Machine-learning estimates, not calculations

Q: What does ML-r2SCAN+rVV10 give for P6/mmm HfB2(10-11) on P6/mmm TaB2(10-11)?
A: The ideal work of separation is 5.51 J/m².

Q: What does ML-r2SCAN+rVV10 give for the YRh<sub>2</sub> (111) [Fd-3m]/CuCl (110) [F-43m] interface (remark: this method failed a lab check: work of separation)?
A: The ideal work of separation is 2.08 J/m².

Task: estimate the ML-r2SCAN+rVV10 result for the YB<sub>6</sub> (111) [Pm-3m]/Ag<sub>3</sub>Sn (100) [Pmmn] interface.
Answer: ideal work of separation 1.36 J/m²

Task: estimate the ML-r2SCAN+rVV10 result for the Ta<sub>3</sub>AlC<sub>2</sub> (0001) [P6<sub>3</sub>/mmc]/BeO (0001)A [P6<sub>3</sub>mc] interface (remark: this method failed a lab check: work of separation).
Answer: ideal work of separation 3.02 J/m²

Task: estimate the ML-r2SCAN+rVV10 result for the SrMg (111) [Pm-3m]/ZrNi<sub>3</sub> (0001) [P6<sub>3</sub>/mmc] interface.
Answer: ideal work of separation 2.42 J/m²

Q: What does ML-r2SCAN+rVV10 give for the NaCl (100) [Fm-3m]/Li<sub>2</sub>S (110) [Fm-3m] interface?
A: The ideal work of separation is 0.49 J/m².

Task: estimate the ML-r2SCAN+rVV10 result for the CoSi (110) [P2<sub>1</sub>3]/Hf<sub>2</sub>S (0001) [P6<sub>3</sub>/mmc] interface.
Answer: ideal work of separation 4.05 J/m²

Q: What does ML-r2SCAN+rVV10 give for the AlSb (111)B [F-43m]/BN (0001) [P6<sub>3</sub>/mmc] interface?
A: The ideal work of separation is 0.33 J/m².